Machine-learning estimates for materials that may not exist:

1. Mo₆MgSrBa₃S₃O₂₆ (space group P3̄, trigonal): ML-r2SCAN+U me* 14.4 m_0
2. Ca2MgMoO6 (space group C2/m): ML-DFT (r2SCAN) me* 1.59 m_0
3. NbRhCa₂O₆ (space group P6₃/mmc, hexagonal): ML-DFT (r2SCAN) me* 1.21 m_0
4. CsPb2BSe4 (space group R3): ML-r2SCAN+rVV10 me* 0.77 m_0